Estimated by a model fitted to DFT

crystal & case & functional & remark & 0/-1 ionization level above the VBM [eV] \\
\hline
zinc-blende SiC & Y_C-V_C complex & ML-HSE06 & shallow levels aren't counted & 2.02 \\